# Predictions of a model fitted to DFT for real and hypothetical materials (not simulated directly)

With ML-r2SCAN+rVV10, we obtain for Fm-3m Ag(100) on top of R-3c Ba3W2O9(01-12) (remark: this method failed a lab check) a work of separation of 0.54 J/m2. With ML-r2SCAN+rVV10, we obtain for melt-quenched amorphous InTeZrGaOx (In:Te:Zr:Ga = 47:22:17:14) (remark: a learned potential made the glass) a material density of 6.03 g/cm3.